Estimated by a model fitted to DFT

According to ML-predicted HSE06, vacancy-mediated Fe diffusion in TiO2 (P42/mnm) (rutile, on Ti's site, paired with a vacancy of Ti, charge -3) has an energy barrier for diffusion (excluding formation) of 1.9 eV. According to ML-predicted r²SCAN, vanadium diffusing interstitially in Si (1- charge state) has a migration barrier of 1.44 eV. At the ML-r2SCAN level, iron migration by the vacancy mechanism in NiSi (Pnma) (orthorhombic, on Si's site, paired with a vacancy of Si) shows a migration barrier of 1.79 eV. At the ML-estimated HSE06 level, Sn(i) in charge state 0 in zinc-blende GaP shows a long-range migration barrier of 0.82 eV. According to ML-estimated r2SCAN, migration of interstitial germanium in LaAlO3 (R-3c) (rhombohedral, charge +4) has a long-range migration barrier of 1.91 eV. According to ML-predicted r2SCAN, the +4 state of C on interstitial sites in GeO2 (P42/mnm) (rutile) has a migration barrier of 1.33 eV. At the ML-r2SCAN level, mobile interstitial Sr in the +2 charge state in wurtzite BeO shows a rate-limiting migration barrier of 1.69 eV. At the surrogate r2SCAN level, Se interstitial carrying total charge +1 in bulk hexagonal BN shows a rate-limiting migration barrier of 0.28 eV. According to ML-estimated HSE06, Na_Si–V_Si pair, q = +1 in 3C-SiC has a rate-limiting migration barrier of 5.27 eV. According to estimated HSE06, Cr_Ge + V_Ge complex in the 0 charge state in Ge (diamond-cubic) has an energy barrier for diffusion (excluding formation) of 1.25 eV. According to ML-r2SCAN, vacancy-mediated iodine diffusion in Al2O3 (C2/m) (θ-phase, on O's site, paired with a vacancy of O, charge +1) has an activation energy for migration of 4.27 eV. At the ML-predicted r2SCAN level, Ti_i^+1 in diamond shows a hopping barrier for long-range diffusion of 2.38 eV. According to surrogate r2SCAN, Mg_Ti bound to a nearest-neighbour Ti vacancy in rock-salt TiC has a migration barrier of 5.06 eV. At the ML-estimated r2SCAN level, the +3 state of N substituting O and migrating via a O vacancy in ZrO2 (P21/c) (monoclinic) shows a hopping barrier for long-range diffusion of 1.83 eV. At the estimated r2SCAN level, the Br interstitial with charge +1 in garnet Y3Al5O12 shows a long-range migration barrier of 1.08 eV. At the surrogate HSE06 level, interstitial Sn with charge 0 in CaF2 (fluorite-type) shows an energy barrier for diffusion (excluding formation) of 0.84 eV.